Neural-network predictions (not first-principles results)

ML-r2SCAN+U predicts that Sr2CaGe2O7 (P-421m) (remark: without LO-TO splitting) has a highest Γ-point phonon frequency of 851 cm-1.